Estimates, from a fitted model

Columns: ML-estimated Debye temperature [kelvin]; ML-estimated Young modulus [gigapascals]; ML-estimated formation enthalpy [eV/atom]; ML-estimated atomic volume [Å^3]
Al2Pd5Ru, 320 190 -0.57 14.24
Cu3Mo4NaO12, 520 200 -1.73 10.97
Mo6Sn6Y, 370 210 -0.15 19.48
Bi0.74Dy0.26VO4, 320 90 -2.25 13.81
TlPd2, 190 90 -0.30 16.81
Cr6LuSn6, 330 130 -0.11 18.20
K3NbS4, 200 21 -1.40 29.1
Hf2O7Tm2, 460 240 -3.85 12.78
Fe0.15Cu0.105Ag0.045Se0.7 [Pm-3m, No. 221], 240 59 -0.24 20.9
Ir2PtSr, 200 160 -0.40 18.67
C7Ca4Co8, 470 180 -0.19 12.29
Al3Ca2Ge, 400 90 -0.46 22.6
NZr8, 280 130 -0.56 21.0
CoTaY, 240 100 -0.18 18.96
Cr3Ge4Na2Nb6O30, 500 150 -2.47 12.39
Ni3Sb2 [R-3m, No. 166], 300 130 -0.27 15.50
Ru3Si5Yb2, 340 180 -0.77 15.97
AsMgSi, 380 90 -0.41 21.2
Er6FePS12, 280 80 -1.89 21.0
SrAl0.7Ga0.3Ge, 280 80 -0.55 25.1
EuOs2, 210 160 -0.10 18.56
Ag2Bi2LaO4S2 [I4/mmm, No. 139], 230 90 -1.43 17.81
AgFe2O2, 330 120 -1.05 12.08
F0.94Pb0.06, 170 15 -0.65 14.90